Sn43As30Ti27 metallic glass / ML-r2SCAN+rVV10 (remark: a learned potential made the glass) / formation energy E_f -0.1 eV/atom